Estimated by a model fitted to DFT

compound, functional, remark, work of separation [J/m²]
Ni(001)/Zr-terminated Zr2SnC(0001), ML-estimated r2SCAN+rVV10, "this method has passed no lab check, and failed one on pairs that react", 4.85
Cmcm YGe(111)/I41md TaAs(001), ML-estimated r2SCAN+rVV10, -, 3.4
Pm-3n Nb3Au(111)/P-6m2 GaSe(0001), ML-estimated r2SCAN+rVV10, this method failed a lab check: work of separation, 1.58
Pnnm CuSe2(101)/P4/nmm LaOF(001), ML-estimated r2SCAN+rVV10, this method failed a lab check: work of separation, 0.62